These calculated values have been blurred a little, so none is exact

formula & space group & system & method & result \\
\hline
HfO2 & Pca21 & Sc on Hf's site next to Sc on Hf's site & approximate DFT-HSE06 & binding energy ($\mathrm{Sc_{Hf}}^{-}$ + $\mathrm{Sc_{Hf}}^{-}$ → ($\mathrm{Sc_{Hf}}$-$\mathrm{Sc_{Hf}}$)$^{2-}$, energy cost of separating the pair) -0.4 eV \\
4H-SiC & - & ($\mathrm{Sc_{Si}}$ + $\mathrm{Ga_{Si}}$) complex & approximate DFT-HSE06 & binding energy ($\mathrm{Ga_{Si}}^{-}$ + $\mathrm{Sc_{Si}}^{-}$ → ($\mathrm{Ga_{Si}}$-$\mathrm{Sc_{Si}}$)$^{2-}$, energy cost of separating the pair) -0.72 eV \\